Surrogate-model predictions

Task: estimate the surrogate HSE06 result for Sn on Si's site next to interstitial H in beta-Si3N4.
Answer: association energy for Sn_Si(0) + H_i(+1) → Sn_Si–H_i(+1) 0.1 eV

Task: estimate the ML-predicted HSE06 result for an extra, interstitial Be atom paired with interstitial K in wurtzite ZnO.
Answer: binding energy of the complex formed via Be_i(+2) + K_i(+1) → Be_i–K_i(+3) -0.82 eV

Q: What does ML-predicted HSE06 give for Ba on Mg's site next to Ti on Mg's site in rock-salt MgO?
A: The neutral-state association energy is 0.19 eV.

Q: What does ML-HSE06 give for Ca at a Ga site next to Ta at a Ga site in wurtzite GaN?
A: The Fermi-level-dependent binding energy at the valence band's top is 0.65 eV.

Q: What does estimated HSE06 give for Fe on Y's site next to N on O's site in cubic Y2O3 (Ia-3)?
A: The charge-conserving binding energy for Fe_Y(0) + N_O(+4) → Fe_Y–N_O(+4) is 1.45 eV.

Q: What does estimated HSE06 give for Mg substituting for Hf as a nearest neighbour of one Mn atom in an interstitial position in o-HfO2 (Pca21)?
A: The binding energy (positive if they attract) (Mg_Hf(-2) + Mn_i(0) → Mg_Hf–Mn_i(-2)) is 0.48 eV.

Task: estimate the estimated HSE06 result for a single Na interstitial next to S at a site normally held by Si in silicon.
Answer: charge-neutral pair binding energy 0.78 eV

Task: estimate the ML-HSE06 result for one B atom in place of a host Si atom next to a single As atom replacing C in 4H-SiC (P63mc).
Answer: binding energy of the pair in charge state 0 1.58 eV

Q: What does estimated HSE06 give for an interstitial O atom adjacent to P occupying one C site in C (Fd-3m)?
A: The binding energy (positive if they attract) (between neutral defects) is 0.85 eV.

Q: What does surrogate HSE06 give for the H interstitial next to an extra Fe atom between lattice sites in germanium?
A: The neutral complex dissociation energy is 1.45 eV.

Task: estimate the surrogate HSE06 result for the C_As substitutional defect immediately neighbouring one F atom in an interstitial position in zinc-blende AlAs.
Answer: binding energy in the neutral charge state 1.81 eV

Task: estimate the ML-estimated HSE06 result for a nearest-neighbor pair of N replacing an O atom and a B atom occupying a Zn site in InGaZnO4 (P2/m) (an ordered alloy).
Answer: binding energy (attraction positive) for B_Zn(+1) + N_O(+4) → B_Zn–N_O(+5) -0.44 eV

Q: What does estimated HSE06 give for a complex of the Li_Al substitutional defect and Sn occupying one Al site at nearest-neighbour separation in α-Al2O3?
A: The association energy for Li_Al(-2) + Sn_Al(-1) → Li_Al–Sn_Al(-3) is -0.57 eV.

Q: What does surrogate HSE06 give for Mo in place of one Ga atom paired with a N atom occupying an O site in β-Ga2O3 (C2/m)?
A: The binding energy with the Fermi level at mid-gap is 1.12 eV.

Task: estimate the estimated HSE06 result for the Cu_Si-N_O complex in α-quartz SiO2 (P3221).
Answer: binding energy (Fermi level at the conduction band's bottom) -2.27 eV

Q: What does ML-estimated HSE06 give for K on Ga's site next to Zn on Ga's site in zinc-blende GaP?
A: The neutral binding energy is 0.56 eV.

Task: estimate the surrogate HSE06 result for Sr on the In site next to Y in place of one In atom in bixbyite In2O3.
Answer: association energy for Sr_In(-1) + Y_In(0) → Sr_In–Y_In(-1) 0 eV

Task: estimate the ML-estimated HSE06 result for Sc replacing a Mo atom paired with Sc at a Mo site in bulk 2H-MoS2.
Answer: binding energy (positive if they attract) (between neutral defects) 0.09 eV

Task: estimate the surrogate HSE06 result for the B_La-Ga_O complex in hexagonal La2O3.
Answer: fixed-charge binding energy for B_La(-2) + Ga_O(-2) → B_La–Ga_O(-4) 1.73 eV

Task: estimate the surrogate HSE06 result for a nearest-neighbor pair of Ta substituting for Zr and La substituting for Zr in zircon, ZrSiO4.
Answer: binding energy of the -1 complex 0.13 eV

Task: estimate the ML-HSE06 result for a complex of Ba replacing an Al atom and Sc replacing an Al atom in wurtzite AlN.
Answer: binding energy with the Fermi level at the conduction band's bottom 0.05 eV

Task: estimate the estimated HSE06 result for the In_Sn-Re_Sn pair in alpha-SnO (P4/nmm).
Answer: pair binding energy (In_Sn(-1) + Re_Sn(+3) → In_Sn–Re_Sn(+2)) 0.68 eV

Task: estimate the surrogate HSE06 result for one O atom in an interstitial position paired with Sn occupying one Zn site at nearest-neighbour distance in zinc-blende ZnTe.
Answer: binding energy (positive if they attract) (Fermi level at mid-gap) 0.2 eV

Task: estimate the ML-HSE06 result for Ga substituting for Si paired with a Fe_i interstitial in zinc-blende SiGe (an ordered alloy).
Answer: binding energy of the pair in charge state 0 0.41 eV